Estimated by a model fitted to DFT

Calculations on the hexagonal GaN(11-20)/WS2(0001) interface with ML-r2SCAN+rVV10 yield a W_sep of 0.31 J m⁻².
With ML-r2SCAN+rVV10, we obtain for the Sb2Te(0001)/WC(10-10) interface a W_sep of 1.06 J m⁻².
Calculations on the CaAg(010)/TbAs(100) interface with ML-r2SCAN+rVV10 yield a W_sep of 1.29 J m⁻².
Calculations on the Ti3O(10-10)/Na3Sb(0001) interface with ML-r2SCAN+rVV10 (remark: this method failed a lab check: work of separation) yield a W_sep of 1.12 J m⁻².
Calculations on the Na3AgO2(001)/ZnSiAs2(100) interface with ML-r2SCAN+rVV10 yield a W_sep of 0.35 J m⁻².
With ML-r2SCAN+rVV10, we obtain for Pm-3m ZrRh3(110) on Pm-3m ScPt3(100) a W_sep of 4.48 J m⁻².
Calculations on the LaTe(100)/MgPSe3(0001) interface with ML-r2SCAN+rVV10 (remark: this method failed a lab check: work of separation) yield a W_sep of 1.17 J m⁻².
Calculations on the YAg(110)/Co2MnGe(111) interface with ML-r2SCAN+rVV10 yield a W_sep of 3.6 J m⁻².
With ML-r2SCAN+rVV10, we obtain for the MgPd(100)/Y2BiO2(101) interface a W_sep of 1.64 J m⁻².
With ML-r2SCAN+rVV10, we obtain for the Tc(0001)/Sr3As4(010) interface (remark: this method failed a lab check: work of separation) a W_sep of 2.15 J m⁻².
With ML-r2SCAN+rVV10, we obtain for Nb(110) deposited on NbN(110) (remark: this method has passed no lab check, and failed one on pairs that react) a W_sep of 4.13 J m⁻².
Calculations on the Ir2P(110)/GaAs(100) interface with ML-r2SCAN+rVV10 (remark: this method failed a lab check: work of separation) yield a W_sep of 2.8 J m⁻².
Calculations on the TiRe(110)/NdHg(110) interface with ML-r2SCAN+rVV10 yield a W_sep of 2.96 J m⁻².
Calculations on the Os(10-11)/YbIn(111) interface with ML-r2SCAN+rVV10 yield a W_sep of 3.45 J m⁻².
Calculations on Na(110) deposited on YOF(0001) with ML-r2SCAN+rVV10 (remark: this method failed a lab check: a work of adhesion's change between two substrates) yield a W_sep of 0.46 J m⁻².
With ML-r2SCAN+rVV10, we obtain for Cmcm Nb2B3(010) on R-3m Ba2PCl(10-14) (remark: this method failed a lab check: work of separation) a W_sep of 1.45 J m⁻².